Properties predicted by machine learning for possibly hypothetical materials:

ML-r²SCAN gives Ga<sub>2</sub>AsP(001) contacted by MgAg an interfacial energy of 0.52 J m-2.